A fitted model's guesses for possibly hypothetical materials

| Crystal | Space group | System | Functional | Remark | Result |
|---|---|---|---|---|---|
| CdGeLaSb3(001) slab | P2_1/m, No. 11 | - | ML-r2SCAN | - | surface energy σ 0.40 J/m² |
| hexagonal Ti2AlC(0001)/cubic MgRh2O4(100) | - | - | ML-r²SCAN+rVV10 with HSE06 band edges | this method failed a lab check | Schottky barrier Φ_n 1.72 eV |
| Cu2S7V2 | C2/c, No. 15 | Cu–V antisite pair, charge: 0 | ML-r2SCAN | - | formation energy of a close antisite pair 1.76 eV |
| Ba3Ge2P4 | C2/c, No. 15 | - | ML-HSE06 | - | predicted band gap 1.19 eV |
| CCuNS | R3m, No. 160 | O at the N position | ML-r²SCAN with HSE06 band edges | further charges may be stable | E(+/0) - E_VBM 0.67 eV |
| As2BaF10(10-2) slab | C2/c, No. 15 | from the bulk band edges | ML-HSE06 | - | ionization potential 9.30 eV |
| melt-quenched amorphous Al2O3-MgO-TiO2-SiO2 (molar ratio 32.5:30.5:19.9:17.2) | - | - | an ML model of a learned potential | - | density (d) 2.97 g/cc |
| Ag16Cd8RuS8Se24Sn7 | Cm, No. 8 | - | ML-HSEsol | - | formation energy -0.40 eV per atom |
| cubic Co2FeAl(111)/orthorhombic Sb2S3(100) | - | - | ML-r²SCAN+rVV10 with HSE06 band edges | this method failed a lab check | Schottky barrier Φ_n 0.80 eV |
| orthorhombic Ti3B4(001)/monoclinic ZrSe3(001), coincidence cell 2 | - | - | ML-r²SCAN+rVV10 with HSE06 band edges | this method failed a lab check | Schottky barrier Φ_n -0.09 eV |
| melt-quenched amorphous SiO2-MgO-Al2O3 (molar ratio 57.4:36.2:6.4) | - | - | ML-r²SCAN+rVV10 | a learned potential made the glass | E-modulus 90 GPa |
| melt-quenched amorphous Ge50S32Si18 | - | - | ML-r²SCAN with HSE06's shift | a learned potential made the glass; this method failed a lab check | predicted E_g (Tauc) 0.86 eV |
| AsCsCu2 | I4_1/amd, No. 141 | - | ML-HSE06 | - | predicted band gap 1.53 eV |
| C7Co3TaY8 | C2/m, No. 12 | - | ML-r2SCAN | - | predicted band gap 0.00 eV |
| C3Sb2Ta4(0001) slab | P-3m1, No. 164 | - | ML-r²SCAN+rVV10 | - | WF 4.33 eV |
| CoAl on SiGe(001) | - | - | ML-r2SCAN | - | interface energy 1.17 J/m² |
| C2CaN2S2 | C2/c, No. 15 | Al at the Ca position | ML-DD-RSH-CAM | further charges may be stable | E(0/−) - E_VBM 3.94 eV |
| CsCaCrF6 | Imma | - | ML-r²SCAN+U | - | shear modulus of elasticity 27.8 GPa |
| CrSbSe4 | P2/m, No. 10 | - | ML-HSE06 | - | predicted band gap 0.00 eV |
| PtScSn(10-17) slab | R3, No. 146 | - | ML-RPBE | - | S adsorption energy (RPBE) -1.87 eV |
| melt-quenched amorphous B54Mo46 (ρ = 1.373 g/cm³) | - | - | ML-r²SCAN+rVV10 | a learned potential made the glass | E-modulus 180 GPa |
| film of Ce(001) on LaOBr(001) | - | - | ML-r²SCAN+rVV10 with HSE06 band edges | - | Schottky barrier Φ_n 0.71 eV |
| Ba2CuNi(10-12) slab | P6_3/mmc, No. 194 | - | ML-RPBE | - | Cl adsorption energy (RPBE) -2.54 eV |
| O8TiV3 | Cm, No. 8 | - | ML-HSE06 | - | predicted band gap 1.95 eV |